Estimated by a model fitted to DFT

At the ML-hybrid DFT (HSE06) level, a barium–carbon defect pair (Ba_Hf–C_Hf) in m-HfO₂ shows a pair binding energy (energy cost of separating the pair) for neutral pair from neutral constituents of 2.4 eV.
At the ML-predicted hybrid DFT (HSE06) level, a tellurium–vacancy defect pair (Te_N–V_Al) in AlN shows a pair binding energy (energy cost of separating the pair) for Fermi level at the conduction band minimum of 3.69 eV.
At the surrogate hybrid DFT (HSE06) level, a silver–nitrogen defect pair (Ag_Si–N_O) in α-quartz SiO₂ (space group P3₂21) shows a pair binding energy (energy cost of separating the pair) for neutral pair from neutral constituents of 3.29 eV.
At the ML-predicted hybrid DFT (HSE06) level, a germanium–tantalum defect pair (Ge_Ga–Ta_Ga) in GaN (remark: shallow levels aren't counted) shows a (2+/1+) defect level above the top of the valence band of 2.51 eV.
According to estimated hybrid DFT (HSE06), a silver–carbon defect pair (Ag_Zr–C_O) in monoclinic ZrO₂ (space group P2₁/c) has a pair binding energy (energy cost of separating the pair) for Ag_Zr′′′ + C_O′′ → (Ag_Zr–C_O)′′′′′ of -1.18 eV.
According to ML-predicted hybrid DFT (HSE06), Se on Si's site next to interstitial Na in diamond cubic Si (space group Fd-3m) (remark: shallow levels aren't counted) has a (1+/0) defect level below the bottom of the conduction band of 0.08 eV.
At the estimated hybrid DFT (HSE06) level, a molybdenum–phosphorus defect pair (Mo_Sc–P_Sc) in cubic Sc₂O₃ (remark: shallow levels aren't counted) shows a (0/1-) defect level above the top of the valence band of 4.67 eV.
At the ML-hybrid DFT (HSE06) level, a carbon–oxygen defect pair (Cᵢ–Oᵢ) in β-Si₃N₄ (space group P6₃/m) (remark: shallow levels aren't counted) shows a (0/1-) defect level above the top of the valence band of 3.11 eV.
At the ML-estimated hybrid DFT (HSE06) level, Lu on Hf's site next to Ti on Hf's site in HfZrO4 (space group Pc) (an ordered alloy) (remark: shallow levels aren't counted) shows a (1-/2-) defect level above the top of the valence band of 3.92 eV.
According to surrogate hybrid DFT (HSE06), a magnesium–chlorine defect pair (Mg_Si–Clᵢ) in 4H-SiC (space group P6₃mc) (remark: shallow levels aren't counted) has a (1+/0) defect level above the top of the valence band of 0.48 eV.
According to estimated hybrid DFT (HSE06), a carbon–copper defect pair (C_O–Cuᵢ) in alpha-Al₂O₃ (space group R3̄c) has a pair binding energy (energy cost of separating the pair) for C_O′′ + Cuᵢ• → (C_O–Cuᵢ)′ of 2.42 eV.
At the ML-estimated hybrid DFT (HSE06) level, a selenium–tin defect pair (Se_O–Sn_Zn) in ZnO (remark: shallow levels aren't counted) shows a (2+/1+) defect level above the top of the valence band of 2.34 eV.
According to estimated hybrid DFT (HSE06), an yttrium–vacancy defect pair (Y_In–V_Ga) in InGaZnO₄ (space group P2/m) (long-range-ordered alloy) has a pair binding energy (energy cost of separating the pair) for neutral pair from neutral constituents of 0.19 eV.
According to ML-estimated hybrid DFT (HSE06), Ca on Ga's site next to P on O's site in β-Ga2O3 (space group C2/m) has a pair binding energy (energy cost of separating the pair) for Ca_Ga′ + P_O× → (Ca_Ga–P_O)′ of -0.22 eV.
According to estimated hybrid DFT (HSE06), C on O's site next to In on La's site in hexagonal La2O3 (space group P-3m1) (remark: shallow levels aren't counted) has a (2+/0) defect level above the top of the valence band of 3.17 eV.
At the estimated hybrid DFT (HSE06) level, a lutetium–oxygen defect pair (Lu_C–O_C) in diamond (C) (remark: shallow levels aren't counted) shows a (1+/0) defect level above the top of the valence band of 1.73 eV.